# ML estimates for materials that may not exist (not simulated directly)

Calculations on tetragonal ZrBiO2At (space group I4mm, #107) with ML-r2SCAN shifted to the HSE06 gap + spin-orbit coupling yield a long-wavelength birefringence of 0.33.

With ML-r2SCAN+U shifted to the HSE06 gap, we obtain for triclinic Sc4NiCr3O12 (scandium nickel chromium oxide) (space group P-1, #2) a long-wavelength birefringence of 0.267.

Calculations on triclinic AsSn2Ti3(PO4)6 (space group P1, #1) with ML-r2SCAN+U shifted to the HSE06 gap yield a long-wavelength birefringence of 0.047.

Calculations on monoclinic KRb2Ca2VS6 (space group C2/m, #12) with ML-r2SCAN+rVV10 shifted to the HSE06 gap yield a long-wavelength birefringence of 0.147.

Calculations on tetragonal CsEuI3 (cesium europium iodide) (space group I4/mcm, #140) with ML-r2SCAN+rVV10 shifted to the HSE06 gap yield a long-wavelength birefringence of 0.0109.

With ML-r2SCAN shifted to the HSE06 gap, we obtain for Y3SbO7 (space group P4/ncc) a long-wavelength birefringence of 0.0150.

Calculations on Al14H32B2CoO18 (space group P-1) with ML-r2SCAN+rVV10 shifted to the HSE06 gap yield a long-wavelength birefringence of 0.031.

With ML-r2SCAN+U shifted to the HSE06 gap, we obtain for monoclinic Fe3Ti2VO9 (iron titanium vanadium oxide) (space group C2/m, #12) a long-wavelength birefringence of 0.136.

With ML-r2SCAN+rVV10 shifted to the HSE06 gap, we obtain for tetragonal ordered Cs0.5Rb0.5SrSb (space group P4mm, #99) a long-wavelength birefringence of 0.0153.

With ML-r2SCAN+rVV10 shifted to the HSE06 gap, we obtain for triclinic C16H10HgN6Cu2 (space group P-1, #2) a long-wavelength birefringence of 0.44.

With ML-r2SCAN+U shifted to the HSE06 gap, we obtain for tetragonal Sr2TiMoO6 (strontium titanium molybdenum oxide) (space group I4/mmm, #139) a long-wavelength birefringence of 0.093.

With ML-r2SCAN shifted to the HSE06 gap, we obtain for Ce2CoSe4 (space group Pc) a long-wavelength birefringence of 0.197.

Calculations on orthorhombic Na3Mg3UCd11Se18 (space group Pnma, #62) with ML-r2SCAN+rVV10 shifted to the HSE06 gap yield a long-wavelength birefringence of 0.060.

With ML-r2SCAN+U+rVV10 shifted to the HSE06 gap, we obtain for monoclinic ordered Cs0.5Na0.5FeCl4 (space group C2/m, #12) a long-wavelength birefringence of 0.0249.

Calculations on orthorhombic NaZnPaS4 (sodium zinc protactinium sulfide) (space group Imma, #74) with ML-r2SCAN shifted to the HSE06 gap yield a long-wavelength birefringence of 0.200.

Calculations on monoclinic MgBiO2Br (space group C2/m, #12) with ML-r2SCAN+rVV10 shifted to the HSE06 gap yield a long-wavelength birefringence of 0.112.

With ML-r2SCAN shifted to the HSE06 gap, we obtain for monoclinic SrCu(SeO3)2 (space group C2/c, #15) a long-wavelength birefringence of 0.162.

With ML-r2SCAN shifted to the HSE06 gap, we obtain for rhombohedral CuHSbO4 (space group R-3, #148) a long-wavelength birefringence of 0.041.

Calculations on triclinic C32H36Cl2Mg4O4Ru (space group P-1, #2) with ML-r2SCAN+rVV10 shifted to the HSE06 gap yield a long-wavelength birefringence of 0.094.

With ML-r2SCAN+U shifted to the HSE06 gap, we obtain for orthorhombic CsVMoF6 (cesium vanadium molybdenum fluoride) (space group Imma, #74) a long-wavelength birefringence of 0.0256.

Calculations on monoclinic ZnH4C4O6 (space group C2/c, #15) with ML-r2SCAN shifted to the HSE06 gap yield a long-wavelength birefringence of 0.151.

With ML-r2SCAN+rVV10 shifted to the HSE06 gap, we obtain for trigonal BaAg2Te2 (barium silver telluride) (space group P-3m1, #164) a long-wavelength birefringence of 0.046.

With ML-r2SCAN shifted to the HSE06 gap, we obtain for In2CrTh2S6 (space group C2/m) a long-wavelength birefringence of 0.174.

With ML-r2SCAN shifted to the HSE06 gap, we obtain for monoclinic CaTa2O(P4O13)(P2O7) (space group C2/m, #12) a long-wavelength birefringence of 0.038.

Calculations on triclinic C14H16O4Se (space group P-1, #2) with ML-r2SCAN+rVV10 shifted to the HSE06 gap yield a long-wavelength birefringence of 0.232.

With ML-r2SCAN+rVV10 shifted to the HSE06 gap, we obtain for monoclinic RbNa6Lu2I12Br (space group C2, #5) a long-wavelength birefringence of 0.0110.

With ML-r2SCAN+rVV10 shifted to the HSE06 gap, we obtain for C17H14Cl2S4 (space group P-1) a long-wavelength birefringence of 0.52.

Calculations on tetragonal MnVAsO6 (space group P42nm, #102) with ML-r2SCAN+U shifted to the HSE06 gap yield a long-wavelength birefringence of 0.146.

Calculations on K2RbTiCuO6 (space group I4/mmm) with ML-r2SCAN+U shifted to the HSE06 gap yield a long-wavelength birefringence of 0.41.

Calculations on monoclinic ordered SiTe0.5S1.5 (space group Cm, #8) with ML-r2SCAN+rVV10 shifted to the HSE06 gap yield a long-wavelength birefringence of 0.32.

With ML-r2SCAN shifted to the HSE06 gap, we obtain for monoclinic Ag2TiF6 (silver titanium fluoride) (space group P21/c, #14) a long-wavelength birefringence of 0.0215.

With ML-r2SCAN+rVV10 shifted to the HSE06 gap, we obtain for tetragonal MgCd2F6 (magnesium cadmium fluoride) (space group P4/nmm, #129) a long-wavelength birefringence of 0.0154.